## Na3YSi6O15 (C2/m)
ML-HSE06 hybrid DFT results
predicted band-gap energy: 6.5 eV

## Ho2CdTe4 (Fd-3m)
ML-HSE06 hybrid DFT results
remark: 4f levels left out
predicted band-gap energy: 0.7 eV